# Properties predicted by machine learning for materials that may not exist (not simulated directly)

[ML-r2SCAN meta-GGA] TiZn2 on β-Ga2O3(-201): areal energy density of the interface = -1.51 J m-2
[ML-r2SCAN meta-GGA] AuGa2 on SiGe(110): areal energy density of the interface = 0.76 J m-2
[ML-r2SCAN meta-GGA] PdBi2 on CdZnTe2(001): areal energy density of the interface = 0.56 J m-2
[ML-r2SCAN meta-GGA] ScRu on a ZnSe (001) substrate: areal energy density of the interface = -0.62 J m-2
[ML-r2SCAN meta-GGA] Ta3B4 on a Ga2AsSb (001) substrate: areal energy density of the interface = 1.64 J m-2
[ML-r2SCAN meta-GGA] ScAs on a CdSe (000-1) substrate: areal energy density of the interface = -0.30 J m-2
[ML-r2SCAN meta-GGA] HfMo2 on Si(001), with segregated Au: areal energy density of the interface = 0.36 J m-2
[ML-r2SCAN meta-GGA] TaAl3 on BeTe(110): areal energy density of the interface = 1.35 J m-2
[ML-r2SCAN meta-GGA] YGa on a ZnO (000-1) substrate: areal energy density of the interface = -4.94 J m-2
[ML-r2SCAN meta-GGA] ZrIr2 on a β-Ga2O3 (001) substrate: areal energy density of the interface = 0.04 J m-2
[ML-r2SCAN meta-GGA] ZrBi on an InGaP2 (110) substrate: areal energy density of the interface = 0.00 J m-2
[ML-r2SCAN meta-GGA] Sn on an AlGaSb2 (001) substrate: areal energy density of the interface = 0.28 J m-2
[ML-r2SCAN meta-GGA] Lu on GaSb(001): areal energy density of the interface = -2.11 J m-2
[ML-r2SCAN meta-GGA] CaSi on CdSe(10-10): areal energy density of the interface = -1.59 J m-2
[ML-r2SCAN meta-GGA] Ru2B3 on a GaP (001) substrate: areal energy density of the interface = 1.28 J m-2
[ML-r2SCAN meta-GGA] CaGe2 on an AlGaN2 (10-10) substrate: areal energy density of the interface = 0.97 J m-2